crystal	symmetry	system	method	remark	result
monoclinic BiCr15N20	Cm, No. 8	-	ML-DFT (r2SCAN)	-	modulus of elasticity in shear 164 GPa
cubic AlB2Cr	Fm-3m, No. 225	-	ML-DFT (r2SCAN)	-	plasma energy ħω_p 4.0 eV
orthorhombic BCaGaO4	Ccc2, No. 37	-	ML-DFT (r2SCAN)	without LO-TO splitting	ω_max(Γ) 1393 cm⁻¹
ZrPb2O6	P42/mnm	-	ML-r2SCAN+rVV10	-	formation enthalpy -1.9 eV atom⁻¹
tetragonal In3LaNi	I4mm, No. 107	(112)-oriented surface	ML-DFT (r2SCAN)	-	electron work function 3.9 eV
S solute in Ti at 650 K	-	-	ML-DFT (r2SCAN)	-	free energy of grain boundary segregation -0.5 eV
P63/mmc Zr(0001) on Pnma LaGaO3(100), fit 2	-	-	ML-r2SCAN+rVV10 with HSE06 band edges	this method failed a lab check	n-type Schottky barrier height 1.2 eV
amorphous Sr66Al34 oxide	-	-	ML-hybrid DFT (HSE06)	a learned potential made the glass	estimated band gap E_g including band-tail states 4.3 eV
tetragonal Cd3Ga2IrLa3Pr6	I-4m2, No. 119	(001)-oriented surface	ML-RPBE	-	ΔE_ads(COOH) at the RPBE level -1.8 eV
rhombohedral AgMnS2	R3m, No. 160	-	ML-optB86b-vdW	-	formation enthalpy -0.4 eV atom⁻¹
rhombohedral Al3B10Hf5Y20Zn2	R-3m, No. 166	-	ML-r2SCAN+rVV10	-	plasma energy ħω_p 1.7 eV
GaN channel with an amorphous Be0.9Ti0.1O1.1 dielectric	-	-	ML-r2SCAN with hybrid band edges	a learned potential made the glass; this method failed a lab check	ΔE_c (Be0.9Ti0.1O1.1 minus GaN) 2.0 eV
N solute in Ti at 750 K	-	-	ML-DFT (r2SCAN)	-	free energy of grain boundary segregation 0.0 eV
P42/mnm IrO2(110) on P4/mmm Sr2Nb5O9(001)	-	-	ML-r2SCAN+rVV10	this method failed a lab check	work of separation (WoS) 2.8 J/m^2
InSe (0001) [R3m]/Ar (111) [Fm-3m], fit 4	-	-	ML-r2SCAN+rVV10 with HSE06 band edges	-	valence band offset E_v(InSe) − E_v(Ar) 5.4 eV
film of C (0001) [P6_3/mmc] on NbAs (001) [I4_1md]	-	-	ML-r2SCAN+rVV10	this method failed a lab check	work of separation (WoS) 1.6 J/m^2